{"formula": "monoclinic NbSeCl3", "sg": "P2/c, no. 13", "case": "sulfur replacing chlorine (S(Cl))", "xc": "ML-DFT-HSE06", "remark": "further charges may be stable", "transition level above valence band (0/-1) [eV]": 0.91}
{"formula": "C10H10ClNO", "sg": "P21", "xc": "ML-DFT-HSE06", "estimated band gap [eV]": 4.30}
{"formula": "interface of KTa0.75Nb0.25O3 with K0.5Na0.5NbO3, strained to PbSnO3 (001)", "xc": "an ML model of a dielectric-dependent hybrid + spin-orbit coupling", "remark": "this method failed a lab check", "hole barrier from the first layer into the second [eV]": -0.14}
{"formula": "cobalt aluminide/silicon(100) Schottky junction", "xc": "ML-r2SCAN with HSE06 band edges", "remark": "this method failed a lab check", "electron barrier [eV]": 0.51}
{"formula": "Cu6Al5", "sg": "Cmmm", "case": "(041) surface", "xc": "ML-DFT-r2SCAN", "work function [eV]": 4.50}
{"formula": "cubic Si", "sg": "Fd-3m, no. 227", "case": "substitutional zinc impurity (Zn(Si))", "xc": "ML-DFT-r2SCAN", "remark": "further charges may be stable", "transition level above valence band (0/-1) [eV]": 0.21}
{"formula": "IrSn2 on c-BN(001)", "xc": "ML-DFT-r2SCAN", "interface energy [J/m²]": 4.89}
{"formula": "monoclinic Na2BaPbV2O8", "sg": "Pc, no. 7", "xc": "ML-DFT-r2SCAN", "shear modulus [GPa]": 24.3}
{"formula": "tetragonal LiHg2GaO4", "sg": "I-42m, no. 121", "xc": "ML-r2SCAN+rVV10", "shear modulus [GPa]": 18.9}
{"formula": "amorphous Pb67Sn25Ga8 oxide", "xc": "ML-r2SCAN+rVV10", "remark": "a learned potential made the glass", "formation energy [eV/atom]": -1.49}
{"formula": "monoclinic K2WBr5Cl", "sg": "C2, no. 5", "xc": "ML-r2SCAN+U+rVV10", "hole mass [m_e]": 3.13}
{"formula": "triclinic V4MnO5", "sg": "P-1, no. 2", "xc": "ML-DFT-r2SCAN", "bulk modulus [GPa]": 179}